Neural-network predictions for materials that may not exist (not simulated directly).

SrTiO3/KTa0.75Nb0.25O3 on KTaO3(001); an ML model of a dielectric-dependent hybrid with spin–orbit coupling (remark: this method failed a lab check); valence band lineup (SrTiO3 measured from KTa0.75Nb0.25O3): 0.36 eV